Estimates for ideal, clean interfaces

compound & method & remark & interfacial work of separation [J/m^2] \\
\hline
hexagonal MnBi (10-10)/cubic HfB12 (110) interface & ML-r2SCAN+rVV10 & - & 2.25 \\
cubic PdAs2 (111)/tetragonal CuAl2 (110) interface & ML-r2SCAN+rVV10 & - & 2.44 \\
cubic Mg2Si (111)/cubic AlP (111)A interface & ML-r2SCAN+rVV10 & - & 1.3 \\
tetragonal Nb5Te4 (100)/tetragonal Ba3SiO5 (112) interface & ML-r2SCAN+rVV10 & this method failed a lab check: work of separation & 0.33 \\
P63/mmc Pm(0001) on P63/m Si3N4(0001) & ML-r2SCAN+rVV10 & this method failed a lab check: work of separation & 3.16 \\
tetragonal FePt (100)/cubic Al (110) interface & ML-r2SCAN+rVV10 & - & 4.54 \\
cubic CoSb3 (110)/tetragonal HgCdTe2 (100) [zincblende (110)] interface & ML-r2SCAN+rVV10 & - & 0.92 \\
rhombohedral Pt3Te4 (0001)/tetragonal TbPO4 (100) interface & ML-r2SCAN+rVV10 & this method failed a lab check: work of separation & 0.31 \\
tetragonal ZrH2 (101)/rhombohedral LaCuO3 (01-12) interface & ML-r2SCAN+rVV10 & - & 6.38 \\
CuZn (110) coating on NbN (001) & ML-r2SCAN+rVV10 & this method has passed no lab check, and failed one on pairs that react & 1.81 \\
P6/mmm FeSn(0001) on I4/mmm TaNi2(110) & ML-r2SCAN+rVV10 & - & 3.97 \\
tetragonal TiSb2 (112)/hexagonal MgB2 (0001) interface & ML-r2SCAN+rVV10 & - & 3.16 \\
hexagonal LiO (10-12)/cubic Na3OCl (110) interface & ML-r2SCAN+rVV10 & - & 1 \\
P42/nmc ZrO2(001) on Fm-3m PbSe(110) & ML-r2SCAN+rVV10 & - & 0.54 \\
triclinic Ca2V2O7 (001)/cubic K2S (111) interface & ML-r2SCAN+rVV10 & - & 0.47 \\
P6/mmm TaB2(0001) on R-3m CsICl2(10-11) & ML-r2SCAN+rVV10 & this method failed a lab check: work of separation & 2.17 \\
rhombohedral Bi3Se4 (0001)/orthorhombic FeAl6 (001) interface & ML-r2SCAN+rVV10 & - & 1.5 \\
orthorhombic CrB (010)/orthorhombic KAs (001) interface & ML-r2SCAN+rVV10 & this method failed a lab check: work of separation & 0.81 \\
K (110) coating on Mo-terminated SrMoO3 (001) & ML-r2SCAN+rVV10 & this method has passed no lab check, and failed one on pairs that react & 0.79 \\
cubic PbTe (100)/orthorhombic CaTiO3 (001) interface & ML-r2SCAN+rVV10 & - & 0.43 \\
P6/mmm ScB2(10-11) on Fm-3m Li3Sb(100) & ML-r2SCAN+rVV10 & this method failed a lab check: work of separation & 1.82 \\
P4/mmm BaNb4O6(001) on I41/amd ScVO4(110) & ML-r2SCAN+rVV10 & this method failed a lab check: work of separation & 1.14 \\
cubic YbPd (110)/cubic K2Se (111) interface & ML-r2SCAN+rVV10 & this method failed a lab check: work of separation & 0.7 \\
tetragonal CdZnTe2 (100) [zincblende (110)]/orthorhombic CaPtO3 (110) interface & ML-r2SCAN+rVV10 & - & 1.2 \\
Pt (111) coating on La2SiO5 (−101) & ML-r2SCAN+rVV10 & this method failed a lab check: a work of adhesion's change between two substrates & 1.17 \\
tetragonal NbTe4 (110)/cubic Cr3Si (100) interface & ML-r2SCAN+rVV10 & - & 2.23 \\
P6/mmm AlB2(10-11) on P6/mmm TaB2(10-11) & ML-r2SCAN+rVV10 & - & 3.7 \\
trigonal SrMg2N2 (0001)/cubic BN (100) interface & ML-r2SCAN+rVV10 & - & 2.73 \\
I41md TaP(103) on P-3m1 Sb2Te(0001) & ML-r2SCAN+rVV10 & - & 0.83 \\
orthorhombic Pd2B (101)/tetragonal SrCu2O2 (100) interface & ML-r2SCAN+rVV10 & this method failed a lab check: work of separation & 1.71 \\
orthorhombic IrSi (010)/hexagonal ThIr5 (10-10) interface & ML-r2SCAN+rVV10 & - & 3.85 \\
tetragonal Hf2Ge (112)/hexagonal Ho (0001) interface & ML-r2SCAN+rVV10 & - & 3.07 \\